Estimates from a network trained on simulations for real and hypothetical materials

When β-In0.25Ga1.75O3/β-AlIn0.25Ga0.75O3 on β-Al1.5In0.25Ga0.25O3(010) is calculated with an ML model of a dielectric-dependent hybrid + spin-orbit coupling (remark: this method failed a lab check), the VBM of β-In$_{0.25}$Ga$_{1.75}$O$_{3}$ relative to β-AlIn$_{0.25}$Ga$_{0.75}$O$_{3}$ is 0.1 eV.

When non-crystalline Y-La-O (cation ratio Y:La = 54:46) is calculated with ML-r2SCAN (remark: a learned potential made the glass), the static dielectric constant ε$_{0}$ is 22.

We ran ML-r2SCAN on RbHfInSe$_{3}$ (space group P$\bar{1}$) and found that its ion-clamped dielectric constant (r²SCAN) is 7.4.

We ran ML-r2SCAN and r2SCAN+rVV10 on C14H20N2NaO2P (space group Cc) and found that its electronic dielectric constant is 2.7.

When non-crystalline Si-Al-Ti-O (cation ratio Si:Al:Ti = 87:9:4) is calculated with ML-HSE06 (remark: a learned potential made the glass), the predicted gap with tail states is 5.2 eV.

When Hg$_{2}$Cd$_{2}$TeS$_{3}$(130) (space group Cmm2) is calculated with ML-r2SCAN+rVV10, the surface energy per unit area is 0.4 J m-2.

When RuCrSc2O7 (space group Imma, orthorhombic) is calculated with ML-r2SCAN+U, the bulk elastic modulus is 210 GPa.

We ran ML-r2SCAN on tungsten disilicide on germanium(111) and found that its interfacial energy σ is 1.8 J m-2.